# Surrogate-model predictions for materials that may not exist

According to ML-DFT (r2SCAN), a neutral Ge monovacancy in Y6Sc2Mn6Ge3S24 (Pnma, #62) (Ge-rich regime) has a ΔE_f of 2.12 eV. According to ML-DFT (r2SCAN), Ba6La2Bi4O15 (Cc) has a ΔE_f of -2.50 eV atom⁻¹. According to ML-r²SCAN+rVV10, a (10-1)-oriented surface of Ba2BeInSiH5 (C2, #5) has an E_surf of 0.57 J/m2. According to ML-r²SCAN with HSE06 band edges, VP4/Si(111) (remark: this method failed a lab check) has a barrier height Φ_Bn of 0.40 eV. According to ML-HSE06 with spin–orbit coupling, the InAs/ZnTe0.625Se0.375 heterojunction, (001) orientation, at the in-plane lattice constant of InP (remark: this method failed a lab check) has a valence band lineup (first layer measured from the second layer) of 0.36 eV. At the ML-r²SCAN+U level, MnAlO3 (P-1) shows a shear modulus of 113 GPa. According to ML-RPBE, the (0001) surface of NbGe3S6 (R-3) has a DFT-RPBE adsorption energy E_ads of H of 0.28 eV. At the ML-DFT (r2SCAN) level, a (111)-oriented surface of Th16AsO31 (P1, #1) shows an E_surf of 0.97 J/m2. According to ML-r²SCAN+rVV10, amorphous Ge–Si–Te–Se (41 at.% Ge, 20 at.% Si, 12 at.% Te and 27 at.% Se) (remark: a learned potential made the glass) has an energy of formation ΔE_f of -0.02 eV atom⁻¹. According to ML-r²SCAN+rVV10, Hg3SnO2F6 (P-3m1, #164) has a m_h* of 3.9 m_0. At the ML-r²SCAN+rVV10 level, Pb(111) on Pt2Si(101) (ThH2 structure) (remark: this method failed a lab check) shows a reversible work per unit area to separate the interface into two free surfaces of 1.72 J/m2. According to ML-HSE06 with spin–orbit coupling, the GaP0.75As0.25/AlP0.9375As0.0625 heterojunction, (001) orientation, at the in-plane lattice constant of In0.25Ga0.75P (remark: this method failed a lab check) has a valence band lineup (first layer measured from the second layer) of 0.69 eV. At the ML-DFT (r2SCAN) level, gallium selenate (Ga2(SeO4)3) (R-3, #148) shows a predicted electronic band gap of 3.67 eV. According to ML-r²SCAN+U, a (001)-oriented surface of copper(II) tetrafluoroborate (Cu(BF4)2) (Pnma, #62) has an ionisation energy of 9.60 eV. According to ML-DFT (r2SCAN), Ca5Ag2Ir2 (Cmce) has a plasma frequency ω_p of 2.46 eV. According to ML-r²SCAN+rVV10 with HSE06 band edges, the Pt(001)/LiCl(001) (rock salt structure) interface has a barrier height Φ_Bn of 4.53 eV. According to ML-hybrid DFT (HSE06), K2Cu2HfS4 (C2/m, #12) has a predicted electronic band gap of 0.95 eV. According to ML-DFT (r2SCAN), amorphous Ge–As–Te–Se (24 at.% Ge, 25 at.% As, 37 at.% Te and 14 at.% Se) (remark: a learned potential made the glass) has a low-frequency dielectric constant of 18.2. At the ML-r²SCAN+rVV10 level, Hg3Al2Se6 (C2, #5) shows an orientation-averaged linear expansion coefficient α(300 K) of 7.8 10⁻⁶/K. According to ML-DFT (r2SCAN), a single Sc ↔ Pd site swap in ScPd2Zn3 (P6/mmm, #191) (charge: 0) has a close anti-site pair energy of 1.62 eV. According to ML-DFT (r2SCAN), a neutral B monovacancy in MgHfB3 (R-3m, #166) (B-rich regime) has a ΔE_f of 2.71 eV. At the ML-r²SCAN+rVV10 with HSE06 band edges level, Fm-3m RbF(100) on R-3m NaTmS2(10-14) (remark: 4f levels left out) shows a valence band lineup (film measured from the substrate) of -4.53 eV. At the ML-r²SCAN+rVV10 level, the (001) surface of Al5As3Te3 (P21) shows an ionisation energy of 5.51 eV. According to ML-HSE06 on a learned potential's paths, vacancy-mediated Se self-diffusion in Ba2NiSeO6 (R-3m, #166) (ion charge: 2, path: the easiest) has a diffusion barrier of 2.36 eV.